Estimated by a model fitted to DFT

According to ML-estimated HSE06, the Cu-Ta pair (Cu(Hf)–Ta(Hf)) in o-HfO2 in No. 29 (remark: shallow levels aren't counted) has an ε(−3/−4) − Ev of 5.6 eV.
At the surrogate HSE06 level, the Nb-Ta pair (Nb(Ga)–Ta(Zn)) in InGaZnO4 in No. 10 (an ordered alloy) shows a binding energy (Nb(Ga)^{••} + Ta(Zn)^{•••} → (Nb(Ga)-Ta(Zn))^{•••••}, isolated defects minus complex) of -1.4 eV.
According to surrogate HSE06, Ga(i) diffusion in bulk 2H-MoS2 in No. 194 (charge state +3) has a migration barrier of 1.14 eV.
At the ML-estimated HSE06 level, Sn(i) diffusion in GaAs (charge state +1) shows a migration barrier of 1.1 eV.
At the ML-r²SCAN level, C migration by the interstitial mechanism in Al2O3 in C2/m (θ-phase, charge 0) shows a migration barrier of 1.5 eV.
According to ML-predicted HSE06, Ag on Si's site next to Ca on Si's site in alpha-quartz SiO2 in P3221 has a binding energy (Ag(Si)^{×} + Ca(Si)^{•} → (Ag(Si)-Ca(Si))^{•}, isolated defects minus complex) of 2.61 eV.
At the ML-HSE06 level, Ru(i) diffusion in cuprite Cu2O in No. 224 (charge state 0) shows a migration barrier of 0.89 eV.
At the ML-HSE06 level, Mg on Sn's site next to interstitial N in α-SnO in P4/nmm (remark: shallow levels aren't counted) shows an ε(+1/−1) − Ev of 0.22 eV.
According to estimated r²SCAN, vacancy-assisted diffusion of substitutional Sr on Si sites in 3C-SiC in No. 216 (charge state -4) has a migration barrier of 4.34 eV.
According to surrogate HSE06, the Sc-Zn pair (Sc(Si)–Zn(Ge)) in zinc-blende SiGe (an ordered alloy) has a binding energy (Sc(Si)′ + Zn(Ge)′′ + 3 h⁺ → (Sc(Si)-Zn(Ge))^{×}, isolated defects minus complex) of 0.13 eV.
At the ML-r²SCAN level, Ca(i) diffusion in bixbyite Sc2O3 in No. 206 (charge state +2) shows a migration barrier of 1.88 eV.
According to estimated HSE06, vacancy-assisted diffusion of substitutional Cl on O sites in hexagonal La2O3 in No. 164 (charge state +1) has a migration barrier of 1.91 eV.